Output of a DFT surrogate

We ran ML-DFT (r2SCAN) on an InLuPt₂(110) slab in Fm-3m and found that its E_vac − EF is 4.00 eV.